Learned estimates of DFT results for possibly hypothetical materials (not simulated directly):

compound; space group; case; functional; migration barrier [eV]
In3AlSb2As2; P2221; Al migration by the vacancy mechanism, charge: 3, path: the easiest; ML-r2SCAN on a learned potential's paths; 1.9
C6H4F2O; P212121; F migration by the interstitial mechanism, charge: -1, path: the easiest; ML-r2SCAN+rVV10 on a learned potential's paths; 0.5
Mo3Th2Sm2C2N6; R3, #146; carbon diffusion via vacancies, path: the easiest; ML-r2SCAN on a learned potential's paths; 3.2
Ti2CaO5; P-1, #2; calcium diffusion via vacancies, ion charge: 2, path: the easiest; ML-r2SCAN on a learned potential's paths; 2.6
α-triberyllium dinitride; -; beryllium diffusion via vacancies, ion charge: 2, path: the easiest; ML-r2SCAN on a learned potential's paths; 1.1
Zn2Ge3O8; P4332, #212; diffusion of interstitial zinc, ion charge: 2, path: the easiest; ML-r2SCAN on a learned potential's paths; 1.2
PdCu3; Pm-3m, #221; copper diffusion via vacancies, path: the easiest; ML-r2SCAN on a learned potential's paths; 0.7
AlFe4Ge; C2/m, #12; germanium diffusion via vacancies, path: the easiest; ML-r2SCAN+rVV10 on a learned potential's paths; 0.9
ZrNa2Te3; C2/m, #12; diffusion of interstitial tellurium, path: the easiest; ML-HSE06 on a learned potential's paths; 0.3
InAuTe2; R-3m, #166; tellurium diffusion via vacancies, path: the easiest; ML-r2SCAN on a learned potential's paths; 0.9
Ga2Rh2LaB; P4/mmm, #123; boron diffusion via vacancies, path: the easiest; ML-r2SCAN on a learned potential's paths; 2.4
Ca3SrTa2O9; P63/mmc; Ca migration by the vacancy mechanism, charge: 2, path: the easiest; ML-HSE06 on a learned potential's paths; 1.4
rhodium diarsenide (RhAs2); P6222, #180; arsenic diffusion via vacancies, path: the easiest; ML-r2SCAN on a learned potential's paths; 1.0
palladium diselenide (PdSe2); P-3m1, #164; selenium diffusion via vacancies, path: the easiest; ML-r2SCAN+rVV10 on a learned potential's paths; 1.1
Ba2Zr6O15(TeO3)2; C2/m; Ba migration by the vacancy mechanism, charge: 2, path: the easiest; ML-HSE06 on a learned potential's paths; 1.9
TlBa2TaO6; I4/m; Ba migration by the vacancy mechanism, charge: 3, path: the easiest; ML-r2SCAN on a learned potential's paths; 2.9
CsFeO2; P6322; O migration by the vacancy mechanism, charge: -2, path: the easiest; ML-r2SCAN+U on a learned potential's paths; 0.8
Ca5Ge2As6; Pbam, #55; diffusion of interstitial calcium, ion charge: 2, path: the easiest; ML-r2SCAN+rVV10 on a learned potential's paths; 0.7
Ca3SnO; Pm-3m; Ca migration by the vacancy mechanism, charge: 2, path: the easiest; ML-r2SCAN on a learned potential's paths; 0.8
Pd2Nb; Pnma, #62; palladium diffusion via vacancies, path: the easiest; ML-r2SCAN on a learned potential's paths; 0.9
NiB4; Pnnm, #58; boron diffusion via vacancies, path: the easiest; ML-r2SCAN on a learned potential's paths; 1.0
copper metagermanate (CuGeO3); P21/c, #14; oxygen diffusion via vacancies, ion charge: -2, path: the easiest; ML-r2SCAN on a learned potential's paths; 0.9
Ca2BaGeO; Pnma, #62; diffusion of interstitial calcium, ion charge: 2, path: the easiest; ML-r2SCAN+rVV10 on a learned potential's paths; 0.4
Nb2Sc2Te3S; Cmmm, #65; sulfur diffusion via vacancies, ion charge: -2, path: the easiest; ML-r2SCAN+rVV10 on a learned potential's paths; 2.7
Bi11Ni3Fe2Sc15; P63/mcm, #193; scandium diffusion via vacancies, path: the easiest; ML-r2SCAN+rVV10 on a learned potential's paths; 1.3
Ra3SrTa2O9; P63/mmc; Ra migration by the interstitial mechanism, charge: 2, path: the easiest; ML-HSE06 on a learned potential's paths; 0.5
dibarium titanate (Ba2TiO4); I4/mmm, #139; barium diffusion via vacancies, ion charge: 2, path: the easiest; ML-HSE06 on a learned potential's paths; 2.0
In2FeCa; Cmcm, #63; calcium diffusion via vacancies, path: the easiest; ML-r2SCAN on a learned potential's paths; 1.0
Cu2SnH6; C2/m, #12; tin diffusion via vacancies, path: the easiest; ML-r2SCAN on a learned potential's paths; 0.9
GaCu6Y2; P-3m1, #164; diffusion of interstitial copper, path: the easiest; ML-r2SCAN on a learned potential's paths; 0.1
W2InLi2O5; Cmcm, #63; diffusion of interstitial oxygen, path: the easiest; ML-r2SCAN on a learned potential's paths; 0.8
Hf8La10O3; P6/mmm, #191; oxygen diffusion via vacancies, path: the easiest; ML-r2SCAN on a learned potential's paths; 2.4